Crystal & Space group & Theory & Result \\
\hline
tetragonal Fe27 Ga3 Ge7 La1 & P4/mmm, no. 123 & ML-r²SCAN & mean linear thermal expansion at 300 K 12.9 ppm/K \\
rhombohedral Ge3 Hf1 Lu4 O14 & R3̄m, no. 166 & ML-r²SCAN & mean linear thermal expansion at 300 K 8.5 ppm/K \\
YTiGe3Pd2 & I4/mmm & ML-r²SCAN & mean linear thermal expansion at 300 K 12.5 ppm/K \\
orthorhombic Na3 O1 S3 V1 & Pnma, no. 62 & ML-r²SCAN & mean linear thermal expansion at 300 K 25.2 ppm/K \\
orthorhombic B1 In2 N3 & Cmc2₁, no. 36 & ML-r2SCAN, quasi-harmonic to first order & mean linear thermal expansion at 300 K by r2SCAN 4.7 10⁻⁶/K \\
hexagonal As1 Hf1 Pd1 & P6̄2m, no. 189 & ML-r²SCAN & mean linear thermal expansion at 300 K 12.7 ppm/K \\
monoclinic Nb5 P2 Pt1 Sr8 Zr1 & C2/m, no. 12 & ML-r²SCAN & mean linear thermal expansion at 300 K 12.5 ppm/K \\
cubic La₂Si₂O₇ (lanthanum disilicate) & Fd3̄m, no. 227 & ML-r²SCAN & mean linear thermal expansion at 300 K 9.2 ppm/K \\
orthorhombic Mg2 Pa1 Rh1 & Cmcm, no. 63 & ML-r2SCAN, quasi-harmonic to first order & mean linear thermal expansion at 300 K by r2SCAN 11.8 10⁻⁶/K \\
orthorhombic ScAsO₄ (scandium arsenate) & Cmmm, no. 65 & ML-r2SCAN, quasi-harmonic to first order & mean linear thermal expansion at 300 K by r2SCAN 6.6 10⁻⁶/K \\
orthorhombic Cr1 P2 V1 & Pmc2₁, no. 26 & ML-r2SCAN, quasi-harmonic to first order & mean linear thermal expansion at 300 K by r2SCAN 9.7 10⁻⁶/K \\
Hf2PNSe & Pmc21 & ML-r²SCAN & mean linear thermal expansion at 300 K 7.2 ppm/K \\
cubic SbPO₄ (antimony phosphate) & P2₁3, no. 198 & ML-r2SCAN, quasi-harmonic to first order & mean linear thermal expansion at 300 K by r2SCAN 17.4 10⁻⁶/K \\
orthorhombic Cu1 Fe1 Ge2 Ni1 & Pmma, no. 51 & ML-r2SCAN, quasi-harmonic to first order & mean linear thermal expansion at 300 K by r2SCAN 13.6 10⁻⁶/K \\
NaBa2IrO6 & Fm-3m & ML-r²SCAN & mean linear thermal expansion at 300 K 15.2 ppm/K \\
RbSrAs & F-43m & ML-r2SCAN, quasi-harmonic to first order & mean linear thermal expansion at 300 K by r2SCAN 17.0 10⁻⁶/K \\